Surrogate-model predictions for real and hypothetical materials (not simulated directly)

Compound  Symmetry  System  Functional  Remark  Valence band maximum below the vacuum level [eV]
zinc-blende ZnTe  -  (110) surface plane, from the bulk band edges  ML-r²SCAN+rVV10  -  5.4
Hg2Se5  C2/m  (110) surface, from the bulk band edges  ML-HSE06 hybrid DFT  -  5.4
Cs2NaFeF6  No. 225  (110) surface plane, from the bulk band edges  ML-HSE06 hybrid DFT  -  8.6
TlGa26SbAs26  No. 216  (110) surface plane, from the bulk band edges  ML-HSE06 hybrid DFT  -  5.1
AlV3O6  Ia-3  (100) surface, from the bulk band edges  ML-r2SCAN meta-GGA  -  4.4
CdZr4(PO4)6  R-3  (0001) surface, from the bulk band edges  ML-r2SCAN meta-GGA  -  8.0
Hg5O4Cl2  No. 72  (010) surface plane, from the bulk band edges  ML-HSE06 hybrid DFT  -  7.1
CaInCr2O8  No. 119  (101) surface plane, from the bulk band edges  ML-HSE06 hybrid DFT  -  6.5
MgGeN2  No. 33  (100) surface plane, from the bulk band edges  ML-HSE06 hybrid DFT  -  6.3
orthorhombic BaSi2O5  -  (110) surface plane, from the bulk band edges  ML-r2SCAN meta-GGA  -  7.5
LiYZrON2  Imm2  (010) surface, from the bulk band edges  ML-HSE06 hybrid DFT  -  4.3
AlGa3Co6S9O3  P32  (12-31) surface, from the bulk band edges  ML-r²SCAN+U  -  6.1
Y5CrAs3O15  No. 19  (010) surface plane, from the bulk band edges  ML-HSE06 hybrid DFT  -  5.1
AgCuCl3  No. 14  (010) surface plane, from the bulk band edges  ML-HSE06 hybrid DFT  -  7.6
CaLaAgFeO6  No. 7  (111) surface plane, from the bulk band edges  ML-HSE06 hybrid DFT  -  6.5
Bi2MnScO6  No. 2  (100) surface plane, from the bulk band edges  ML-r2SCAN meta-GGA  -  4.9
AgPdP2O7  C2  (110) surface, from the bulk band edges  ML-HSE06 hybrid DFT  -  7.7
Sr2NiN2  C2/m  (20-1) surface, from the bulk band edges  ML-HSE06 hybrid DFT  -  2.8
inverse spinel NiAl2O4  No. 91  (100) surface plane, from the bulk band edges  ML-r²SCAN+U  -  6.3
Ta2O5  No. 15  (010) surface plane, from the bulk band edges  ML-HSE06 hybrid DFT  -  8.7
Rb3CaY3Te7  No. 160  (11-26) surface plane, from the bulk band edges  ML-HSE06 hybrid DFT  -  4.5
Hg2MoO4  No. 13  (11-1) surface plane, from the bulk band edges  ML-HSE06 hybrid DFT  -  7.2
NaSrCS3  No. 62  (100) surface plane, from the bulk band edges  ML-HSE06 hybrid DFT  -  5.5
BiF5  I4/m  (210) surface, from the bulk band edges  ML-HSE06 hybrid DFT  -  12.0
Zn2CdGe3N6  Pna21  (010) surface, from the bulk band edges  ML-r2SCAN meta-GGA  -  6.0
CdFe2(PO4)2(OH)2  No. 12  (20-1) surface plane, from the bulk band edges  ML-HSE06 hybrid DFT  -  8.9
K3Nd(PO4)2  No. 11  (101) surface plane, from the bulk band edges  ML-HSE06 hybrid DFT  4f levels left out  6.1
SrFe(PO4)Cl2  No. 14  (010) surface plane, from the bulk band edges  ML-HSE06 hybrid DFT  -  8.0
ZrTi4Sn3O16  No. 7  (010) surface plane, from the bulk band edges  ML-HSE06 hybrid DFT  -  8.7
BaClF5  P21/m  (001) surface, from the bulk band edges  ML-HSE06 hybrid DFT  -  9.1
Na4Zn4In4Po9Te3  Cm  (010) surface, from the bulk band edges  ML-r²SCAN+rVV10  -  4.8
Hg3MoO6  No. 2  (11-1) surface plane, from the bulk band edges  ML-HSE06 hybrid DFT  -  7.3